| compound | symmetry | functional | predicted band-gap energy [eV] |
|---|---|---|---|
| Ta2AuSe2 | P-3c1 | ML-r2SCAN+rVV10 | 0.00 |
| PuV2O7 | P21/m | ML-r2SCAN+rVV10 | 1.17 |